Estimated by a model fitted to DFT

estimated HSE06 run on β-Si3N4, one H atom in an interstitial position adjacent to the Sr_Si substitutional defect finished: binding energy (positive if they attract) (Sr_Si(-2) + H_i(+1) → Sr_Si–H_i(-1)) = 2.57 eV
surrogate HSE06 run on zinc-blende GaAs, In on Ga's site next to Si on Ga's site finished: neutral complex dissociation energy = 0.02 eV
ML-HSE06 run on crystalline InGaZnO4, with Ga and Zn ordered in rows, Si_Ga substitution beside Hf replacing a Ga atom finished: charge-conserving binding energy for Hf_Ga(+1) + Si_Ga(+1) → Hf_Ga–Si_Ga(+2) = -0.13 eV
ML-predicted HSE06 run on zircon-type HfSiO4, single N atom replacing O next to Se at a site normally held by O finished: fixed-charge binding energy for N_O(+1) + Se_O(+1) → N_O–Se_O(+2) = 1.88 eV
ML-predicted HSE06 run on α-Al2O3, copper replacing an aluminum atom next to a V_O vacancy finished: binding energy associated with Cu_Al(0) + v_O(+2) → Cu_Al–v_O(+2) = 1.16 eV
ML-r2SCAN run on Sc2O3 in Ia-3, Ba_int in the +2 charge state, bixbyite finished: hopping barrier for long-range diffusion = 2.02 eV
ML-estimated HSE06 run on bixbyite In2O3, Ge_In substitution paired with a Te_O substitution finished: charge-conserving binding energy for Ge_In(+1) + Te_O(0) → Ge_In–Te_O(+1) = 0.61 eV
ML-predicted r2SCAN run on AlAs, Pd in interstitial configuration carrying total charge +2, zinc-blende finished: hopping barrier for long-range diffusion = 0.75 eV
ML-HSE06 run on HfZrO4 in Pc, complex of a single Y atom replacing Hf and a single Zr interstitial at nearest-neighbour separation, an ordered alloy finished: reaction energy gain for Y_Hf(-1) + Zr_i(+2) → Y_Hf–Zr_i(+1) = 0.57 eV
ML-HSE06 run on diamond cubic Si, Be_i-Cr_i pair finished: Fermi-level-dependent binding energy at mid-gap = 0.85 eV
ML-estimated HSE06 run on anatase TiO2, Br occupying one O site as a nearest neighbour of Si occupying one Ti site (remark: shallow levels aren't counted) finished: E(+3/+1) − E_VBM = 1.12 eV
ML-HSE06 run on sinoite (Si2N2O), Hf_Si-V_Si pair (remark: shallow levels aren't counted) finished: -3/-4 level, VBM-referenced = 4.41 eV
ML-predicted HSE06 run on zinc-blende ZnS, Ca on Zn's site next to interstitial Cu (remark: shallow levels aren't counted) finished: position of the +2/+1 level above the VBM = 0.36 eV
estimated r2SCAN run on 3C-SiC, C-site O with an adjacent C vacancy in charge state -2 finished: long-range migration barrier = 4.12 eV
ML-predicted HSE06 run on h-BN, pair made of a substitutional F impurity at the N site and a vanadium interstitial defect (remark: shallow levels aren't counted) finished: donor ionization energy (+1/0) = 2.36 eV
estimated HSE06 run on zircon, ZrSiO4, nearest-neighbour pair of Mo occupying one Zr site and O substituting for Zr finished: binding energy (positive if they attract) (Mo_Zr(+1) + O_Zr(0) → Mo_Zr–O_Zr(+1)) = 0.56 eV
ML-HSE06 run on zinc-blende SiGe in F-43m, P at a Ge site paired with S at a Ge site, an ordered alloy finished: neutral-state association energy = 0.46 eV
ML-estimated HSE06 run on wurtzite AlN, nearest-neighbor pair of a Sn_Al substitution and boron substituting for aluminum (remark: shallow levels aren't counted) finished: ε(+2/+1) referenced to the valence band edge = 0 eV
ML-predicted HSE06 run on α-quartz SiO2, O monovacancy directly beside interstitial Na (remark: shallow levels aren't counted) finished: thermodynamic charge transition level (+1/0) from the valence band = 6.03 eV
ML-HSE06 run on baddeleyite (ZrO2), C on O's site next to W on Zr's site (remark: shallow levels aren't counted) finished: +6/+4 ionization level above the VBM = 2.24 eV
surrogate HSE06 run on beta-Ga2O3 in C2/m, Cl_O substitution beside C substituting for Ga finished: energy gain upon C_Ga(+1) + Cl_O(+1) → C_Ga–Cl_O(+2) = 0.4 eV
estimated r2SCAN run on Y2O3, Te_O with a neighbouring V_O in charge state -2, bixbyite finished: diffusion barrier = 2.94 eV
ML-estimated HSE06 run on CuAu-I ordered InGaAs2 in P-4m2, hafnium atom occupying an indium site paired with a hydrogen interstitial, an ordered alloy finished: pair binding energy at total charge +2 = -0.24 eV
ML-estimated HSE06 run on cubic ZnSe, nearest-neighbour pair of a single C atom replacing Zn and a single Li interstitial (remark: shallow levels aren't counted) finished: +3/+1 level relative to the VBM = 0.81 eV